ML-r2SCAN with HSE06 band edges predicts that interstitial Sn in CaSnO3 (space group Pnma) (in the growth that favours it most) (remark: further charges may be stable) has a defect formation energy at mid-gap of 3.57 eV.
ML-r2SCAN+rVV10 with HSE06 band edges predicts that bromine at the selenium position in BaTeSe2 (space group Pm) (in the growth that favours it most) (remark: further charges may be stable) has a defect formation energy at mid-gap of 0.67 eV.
ML-r2SCAN with HSE06 band edges gives the oxygen vacancy in Cd5ZrGe4O15 (space group Cmm2) (in the growth that favours it most) (remark: further charges may be stable) a defect formation energy at mid-gap of -1.00 eV.
ML-r2SCAN+rVV10 with HSE06 band edges predicts that nitrogen at the selenium position in PbSe2 (lead diselenide) (space group Pa-3) (in the growth that favours it most) (remark: further charges may be stable) has a defect formation energy at mid-gap of 2.07 eV.
ML-r2SCAN with HSE06 band edges gives the lithium vacancy in Li4CaP2 (space group R-3m) (in the growth that favours it most) (remark: further charges may be stable) a defect formation energy at mid-gap of 0.31 eV.
ML-r2SCAN with HSE06 band edges gives fluorine at the sulfur position in Zn2OS (space group I-42d) (in the growth that favours it most) (remark: further charges may be stable) a defect formation energy at mid-gap of -0.14 eV.
ML-r2SCAN with HSE06 band edges gives an interstitial hydrogen atom in ZnCO3 (zinc carbonate) (space group R-3c) (in the growth that favours it most) (remark: further charges may be stable) a defect formation energy at mid-gap of 1.84 eV.
ML-r2SCAN with HSE06 band edges gives La vacancy in La2OTeF2 (space group R-3m) (in the growth that favours it most) (remark: further charges may be stable) a defect formation energy at mid-gap of 1.29 eV.